Rough figures, taken from calculations and perturbed at random

According to approximate HSE06, a complex of O at a C site and a Sc_Si substitution in 4H-SiC has a binding energy (positive if they attract) (O_C(+1) + Sc_Si(-1) → O_C–Sc_Si(0)) of 2.44 eV.

According to approximate HSE06, Al occupying one Hf site in the first coordination shell of a vacancy left by a missing O atom in HfO2 (space group Pca21) has a defect-pair binding energy for Al_Hf(-1) + v_O(+1) → Al_Hf–v_O(0) of 0.95 eV.